formula, symmetry, system, theory, surface energy γ [J m⁻²]
rhombohedral CuIn₇ScBa₄, R3m, (112̄0) surface, ML-r²SCAN+rVV10, 0.75
BiZn, Fd-3m, (110) surface, ML-DFT (r2SCAN), 0.34
triclinic C₁₃H₁₀N₄O, P1̄, (101) surface, ML-r²SCAN+rVV10, 0.14
orthorhombic ZnCeCsS₃, Cmcm, (101) surface, ML-DFT (r2SCAN), 0.40